# Approximate values from a learned model for materials that may not exist (not simulated directly)

formula  space group  system  theory  specific surface energy [J m-2]
monoclinic BeZn4O5 (010)  Cc  -  ML-DFT (r2SCAN)  1.2
monoclinic TlCd2GaS4 (20-1)  Cm  -  ML-DFT (r2SCAN)  0.3
hexagonal NaReSi2 (11-22)  P-6m2  -  ML-DFT (r2SCAN)  0.8
hexagonal ScFeO3 (10-11)  P6_3/mmc  -  ML-DFT (r2SCAN)  1.3
monoclinic Zr4Ru3Re5 (001)  Pm  -  ML-DFT (r2SCAN)  2.8
triclinic C16H16N2O4 (01-1)  P-1  -  ML-r2SCAN+rVV10  0.1
K2Li2GeO4  P-1  (10-1) surface  ML-DFT (r2SCAN)  0.5
tetragonal Zr2Ga2InSb (110)  I-42d  -  ML-DFT (r2SCAN)  1.2
monoclinic Nb2GaAuC (10-2)  P2_1/m  -  ML-DFT (r2SCAN)  1.8
tetragonal AuPaO4 (001)  I-4  -  ML-r2SCAN+U  1.0
orthorhombic Sc7Cu2Se2 (110)  Imm2  -  ML-DFT (r2SCAN)  1.1
orthorhombic Ca3Ir4P4 (013)  Immm  -  ML-DFT (r2SCAN)  1.1